Machine-learning estimates, not calculations

{"compound": "SrTl (111) (Pm-3m) grown on SiO2 (001) (P4_12_12)", "method": "surrogate r2SCAN+rVV10", "remark": "this method failed a lab check: work of separation", "separation work [J m-2]": 2.5}
{"compound": "Co2Al9 (101) (P2_1/c) grown on K (111) (Im-3m)", "method": "surrogate r2SCAN+rVV10", "separation work [J m-2]": 0.9}